Surrogate-model predictions

monoclinic HfO2, tantalum on the hafnium site beside arsenic replacing a hafnium atom by ML-estimated HSE06 (remark: shallow levels aren't counted) => ε(0/-2) measured down from the conduction band edge 1.09 eV
4H-SiC (P63mc), one S atom in place of a host C atom in the first coordination shell of Mg substituting for Si by surrogate HSE06 (remark: shallow levels aren't counted) => +1/0 level below the conduction band minimum 2.8 eV
cubic BN, Sn on B's site next to W on B's site by ML-estimated HSE06 (remark: shallow levels aren't counted) => E_C − ε(+1/0) 1.69 eV
β-Si3N4, As_Si-B_Si pair by ML-HSE06 (remark: shallow levels aren't counted) => transition level below conduction band (0/-2) 1.78 eV
α-quartz SiO2, Sr at a site normally held by Si and one Li atom in place of a host Si atom on neighbouring sites by ML-estimated HSE06 (remark: shallow levels aren't counted) => energy of the -3/-4 transition below the conduction band bottom 2.35 eV